Surrogate-model predictions

hexagonal boron nitride in P63/mmc, #194, interstitial Co diffusion, hexagonal, neutral charge state by ML-estimated r²SCAN → migration barrier 0.16 eV
cubic boron arsenide, (Si_As + Ti_B) complex by ML-predicted HSE → binding energy (positive if they attract) (Fermi level at the valence band's top) 0.69 eV
tetragonal strontium titanium oxide in I4/mcm, #140, (Nb_Sr + Sn_Ti) complex by ML-estimated HSE → binding energy (positive if they attract) (Fermi level at the conduction band's bottom) -0.03 eV
beta-gallia in C2/m, #12, (Si_Ga + F_i) complex by ML-predicted HSE → binding energy (positive if they attract) (Si_Ga(+1) + F_i(-1) → Si_Ga–F_i(0)) 0.41 eV
monoclinic ZrO2 in P21/c, Li on Zr's site next to Nb on Zr's site by estimated HSE (remark: shallow levels aren't counted) → transition level above valence band (-2/-3) 4.46 eV
zinc-blende GaAs in F-43m, B on Ga's site next to Na on Ga's site by ML-predicted HSE (remark: shallow levels aren't counted) → transition level above valence band (0/-1) 0.13 eV
hexagonal gallium(III) nitride, (Y_Ga + V_Ga) complex by ML-HSE → binding energy (positive if they attract) (Y_Ga(0) + v_Ga(-2) → Y_Ga–v_Ga(-2)) 0.55 eV
zinc-blende GaSb in F-43m, Ge on Ga's site next to W on Ga's site by ML-estimated HSE → binding energy (positive if they attract) (Fermi level at the valence band's top) -0.17 eV
cubic aluminum arsenide in F-43m, #216, interstitial O diffusion, zinc-blende, neutral charge state by ML-r²SCAN → migration barrier 2.14 eV
ZrSiO4 in I41/amd, Sc migration by the interstitial mechanism, zircon-type, charge +3 by surrogate r²SCAN → migration barrier 0.52 eV
zinc blende SiGe in F-43m, #216, (Ag_Si + As_Si) complex, modeled as an ordered alloy by ML-HSE (remark: shallow levels aren't counted) → transition level above valence band (+1/0) 0.16 eV
α-quartz silicon dioxide in P3221, #154, (Be_Si + N_O) complex by surrogate HSE → binding energy (positive if they attract) (between neutral defects) 2.83 eV